Machine-learning estimates, not calculations

Calculations on cesium hexachlorostannate (111) covered by palladium(111) with surrogate r²SCAN+rVV10 (remark: this method failed a lab check: work of separation) yield an ideal work of separation of 0.56 J/m².
Calculations on iron palladium (001) covered by ruthenium(10-10) with surrogate r²SCAN+rVV10 yield an ideal work of separation of 5.75 J/m².
With surrogate r²SCAN+rVV10, we obtain for SrBiO3(010) covered by Ca3SnO(110) an ideal work of separation of 2.17 J/m².
Calculations on copper indium telluride (001) covered by TaMoN(001) with surrogate r²SCAN+rVV10 (remark: this method failed a lab check: work of separation) yield an ideal work of separation of 0.91 J/m².
With surrogate r²SCAN+rVV10, we obtain for sodium telluride (110) covered by YRh2(100) (remark: this method failed a lab check: work of separation) an ideal work of separation of 1.15 J/m².
Calculations on CaZnF4(001) covered by NbRh3(100) with surrogate r²SCAN+rVV10 (remark: this method failed a lab check: work of separation) yield an ideal work of separation of 1.76 J/m².
Calculations on protactinium(101) covered by tantalum diarsenide (10-1) with surrogate r²SCAN+rVV10 yield an ideal work of separation of 3.35 J/m².
Calculations on P63/mmc Zr(10-11) on F-43m GaN(110) with surrogate r²SCAN+rVV10 (remark: this method failed a lab check: work of separation) yield an ideal work of separation of 3.61 J/m².
With surrogate r²SCAN+rVV10, we obtain for Cmcm SrSn(001) on Pnma InSbS3(001) (remark: this method failed a lab check: work of separation) an ideal work of separation of 0.77 J/m².
Calculations on barium hydride (001) covered by VTc(110) with surrogate r²SCAN+rVV10 (remark: this method failed a lab check: work of separation) yield an ideal work of separation of 1.38 J/m².
Calculations on calcium magnesium nitride (0001) covered by SrPd2(111) with surrogate r²SCAN+rVV10 (remark: this method failed a lab check: work of separation) yield an ideal work of separation of 1.13 J/m².
Calculations on Zr5Si3(10-11) covered by AuZn(111) with surrogate r²SCAN+rVV10 yield an ideal work of separation of 3.22 J/m².
Calculations on aluminum phosphide (110) covered by tetragonal barium titanate (100) with surrogate r²SCAN+rVV10 yield an ideal work of separation of 1.08 J/m².
With surrogate r²SCAN+rVV10, we obtain for titanium aluminide (001) covered by tantalum arsenide (103) an ideal work of separation of 4.09 J/m².
With surrogate r²SCAN+rVV10, we obtain for tetragonal germanium dioxide (110) covered by Cu3AsS4(010) an ideal work of separation of 0.72 J/m².
Calculations on the thallium(0001)–rock salt-type zirconium nitride (110) interface with surrogate r²SCAN+rVV10 (remark: this method has passed no lab check, and failed one on pairs that react) yield an ideal work of separation of 1.64 J/m².
Calculations on the barium(110)–lithium niobate-type lithium tantalate (11−20) interface with surrogate r²SCAN+rVV10 (remark: this method failed a lab check: a work of adhesion's change between two substrates) yield an ideal work of separation of 1.36 J/m².
With surrogate r²SCAN+rVV10, we obtain for niobium carbide (100) covered by scandium digermanide (010) an ideal work of separation of 1.89 J/m².
With surrogate r²SCAN+rVV10, we obtain for Mg(0001) on Ti-ended PbTiO3(100) (tetragonal perovskite structure) (remark: this method failed a lab check: a work of adhesion's change between two substrates) an ideal work of separation of 1.35 J/m².
Calculations on P4132 Nb3Al2C(110) on F-43m GaAs(110) with surrogate r²SCAN+rVV10 (remark: this method failed a lab check: work of separation) yield an ideal work of separation of 2 J/m².
Calculations on AgIn5Se8(001) covered by YCuO2(11-20) with surrogate r²SCAN+rVV10 yield an ideal work of separation of 0.73 J/m².
With surrogate r²SCAN+rVV10, we obtain for platinum dioxide (010) covered by RbTmS2(10-14) an ideal work of separation of 1.55 J/m².
Calculations on tin(101) covered by TmTl(100) with surrogate r²SCAN+rVV10 yield an ideal work of separation of 2.34 J/m².
Calculations on Pm-3m MgAu(111) on Fm-3m ZrB12(111) with surrogate r²SCAN+rVV10 yield an ideal work of separation of 2.62 J/m².